# Predictions of a model fitted to DFT for known or invented materials

According to ML-r²SCAN+rVV10, amorphous Al56N26H11C7 at 2.273 g/cm³ (remark: a learned potential made the glass) has a modulus of elasticity in tension of 164 GPa.
According to ML-r²SCAN+rVV10, amorphous ZnO-In$_{2}$O$_{3}$-Bi$_{2}$O$_{3}$ (molar ratio 64.9:18.9:16.2) (remark: a learned potential made the glass) has a modulus of elasticity in tension of 73 GPa.
According to ML-r²SCAN+rVV10, amorphous Si$_{0.72}$Ca$_{0.28}$O$_{1.23}$N$_{0.33}$ (remark: a learned potential made the glass) has a modulus of elasticity in tension of 90 GPa.
According to ML-r²SCAN+rVV10, amorphous Bi53N47 oxide (remark: a learned potential made the glass) has a modulus of elasticity in tension of 41.0 GPa.
At the ML-r²SCAN+rVV10 level, amorphous Te$_{95}$Ge$_{5}$ (remark: a learned potential made the glass) shows a modulus of elasticity in tension of 19.0 GPa.
According to ML-r²SCAN+rVV10, amorphous Te$_{41}$La$_{34}$Sb$_{20}$S$_{5}$ (remark: a learned potential made the glass) has a modulus of elasticity in tension of 37.7 GPa.
At the ML-r²SCAN+rVV10 level, amorphous Si84La16 oxynitride with 64% N (remark: a learned potential made the glass) shows a modulus of elasticity in tension of 153 GPa.
According to ML-r²SCAN+rVV10, amorphous Sn$_{0.76}$In$_{0.18}$Zn$_{0.06}$O$_{1.85}$ (remark: a learned potential made the glass) has a modulus of elasticity in tension of 124 GPa.
According to ML-r²SCAN+rVV10, amorphous Si$_{0.67}$Zn$_{0.33}$O$_{0.65}$N$_{0.68}$ (remark: a learned potential made the glass) has a modulus of elasticity in tension of 137 GPa.
According to ML-r²SCAN+rVV10, amorphous Al37Sn33Si15Sc15 oxynitride with 12% N (remark: a learned potential made the glass) has a modulus of elasticity in tension of 129 GPa.
According to ML-r²SCAN+rVV10, amorphous Se$_{63}$Sn$_{37}$ (remark: a learned potential made the glass) has a modulus of elasticity in tension of 24.7 GPa.
According to ML-r²SCAN+rVV10, amorphous Si$_{37}$Hf$_{30}$B$_{21}$N$_{12}$ (ρ = 2.721 g/cm³) (remark: a learned potential made the glass) has a modulus of elasticity in tension of 189 GPa.